A fitted model's guesses for real and hypothetical materials (not calculations):

With ML-r²SCAN + SOC, we obtain for Ba3Mo2O6N2 (R-3m, rhombohedral) a valence-band spin-splitting constant of 0.000 eV Å.
With ML-r²SCAN + SOC, we obtain for Ca4BiAsF14 (C2/c, monoclinic) a valence-band spin-splitting constant of 0.000 eV Å.
With ML-r²SCAN + SOC, we obtain for Ra2MgBeF8 (Pnma) a valence-band spin-splitting constant of 0.000 eV Å.
With ML-r²SCAN + SOC, we obtain for K2NaBaBr5 (Cmc2_1, orthorhombic) a valence-band spin-splitting constant of 0.101 eV Å.
Calculations on KLiSrH4 (C2, monoclinic) with ML-r²SCAN + SOC yield a valence-band spin-splitting constant of 0.085 eV Å.
Calculations on Cs2(OH)F (P2_1/m, monoclinic) with ML-r²SCAN + SOC yield a valence-band spin-splitting constant of 0.000 eV Å.
With ML-r²SCAN + SOC, we obtain for K3LuPo2Pt (R-3m, rhombohedral) a valence-band spin-splitting constant of 0.000 eV Å.
With ML-r²SCAN + SOC, we obtain for AuAsS4 (P4_2/nmc, tetragonal) a valence-band spin-splitting constant of 0.000 eV Å.
Calculations on KAu3SeS (P3m1, trigonal) with ML-r²SCAN + SOC yield a valence-band spin-splitting constant of 0.114 eV Å.
With ML-r²SCAN + SOC, we obtain for Zn2Mg2As3 (C2/m, monoclinic) a valence-band spin-splitting constant of 0.000 eV Å.
Calculations on KMg4V3O12 (I-42d) with ML-r²SCAN + SOC yield a valence-band spin-splitting constant of 0.060 eV Å.
With ML-r²SCAN + SOC, we obtain for C7H7Cl2Mg (P2_1/c, monoclinic) a valence-band spin-splitting constant of 0.000 eV Å.
With ML-r²SCAN + SOC, we obtain for Gd(OH)S (P2_1/m, monoclinic) a valence-band spin-splitting constant of 0.000 eV Å.
With ML-r²SCAN + SOC, we obtain for SrLaAgS3 (P2_1/m, monoclinic) a valence-band spin-splitting constant of 0.000 eV Å.
Calculations on CsLuGeO3 (P2_1/m, monoclinic) with ML-r²SCAN + SOC yield a valence-band spin-splitting constant of 0.000 eV Å.
With ML-r²SCAN + SOC, we obtain for C16K12N2O5Pb (C2/c, monoclinic) a valence-band spin-splitting constant of 0.000 eV Å.
With ML-r²SCAN + SOC, we obtain for Tl4Cd2SnSe5 (Pnma, orthorhombic) a valence-band spin-splitting constant of 0.000 eV Å.
With ML-r²SCAN + SOC, we obtain for AsTlBr4 (Pnna, orthorhombic) a valence-band spin-splitting constant of 0.000 eV Å.
With ML-r²SCAN + SOC, we obtain for C15H11I2N3Zn (C2/c, monoclinic) a valence-band spin-splitting constant of 0.000 eV Å.
With ML-r²SCAN + SOC, we obtain for ZnGa6Ag2Au3S12 (P-1, triclinic) a valence-band spin-splitting constant of 0.000 eV Å.
Calculations on Ba3Mg3Tl12Te23Se (P-1, triclinic) with ML-r²SCAN + SOC yield a valence-band spin-splitting constant of 0.000 eV Å.
Calculations on Ac6P3S4Br (Pnma, orthorhombic) with ML-r²SCAN + SOC yield a valence-band spin-splitting constant of 0.000 eV Å.
With ML-r²SCAN + SOC, we obtain for KBeYO3 (P21/m) a valence-band spin-splitting constant of 0.000 eV Å.
With ML-r²SCAN + SOC, we obtain for C14H10O5 (P-1, triclinic) a valence-band spin-splitting constant of 0.000 eV Å.
With ML-r²SCAN + SOC, we obtain for Ge8H36Cl4O16P4 (P-1, triclinic) a valence-band spin-splitting constant of 0.000 eV Å.
Calculations on Ba6SeO5 (C2/m, monoclinic) with ML-r²SCAN + SOC yield a valence-band spin-splitting constant of 0.000 eV Å.
With ML-r²SCAN + SOC, we obtain for strontium phosphide (Sr3P2) (P4_2/nmc, tetragonal) a valence-band spin-splitting constant of 0.000 eV Å.
Calculations on Sr3As2 (P-3m1) with ML-r²SCAN + SOC yield a valence-band spin-splitting constant of 0.000 eV Å.
With ML-r²SCAN + SOC, we obtain for Ca7ZnSi7AsP15 (P2_1/c, monoclinic) a valence-band spin-splitting constant of 0.000 eV Å.
With ML-r²SCAN + SOC, we obtain for Sc3Ga5S12 (Ia-3d, cubic) a valence-band spin-splitting constant of 0.000 eV Å.
With ML-r²SCAN + SOC, we obtain for Ge2OBr5 (C2/m, monoclinic) a valence-band spin-splitting constant of 0.000 eV Å.
Calculations on CsRb2In5AuBr11 (P21/c) with ML-r²SCAN + SOC yield a valence-band spin-splitting constant of 0.000 eV Å.